Formula & Symmetry & Method & K$_{0}$ [GPa] \\
\hline
Ni3ZrO5 & Pca21 & ML-r2SCAN+U+rVV10 & 182 \\